Surrogate-model predictions

crystal & functional & work of separation (WoS) [J m⁻²] \\
\hline
hexagonal MoC(11$\bar{2}$0)/rutile RuO$_2$(100) junction & estimated r2SCAN+rVV10 & 3.3 \\
orthorhombic SrBi$_2$Ta$_2$O$_9$(100)/rock-salt LiF(100) junction & estimated r2SCAN+rVV10 & 0.6 \\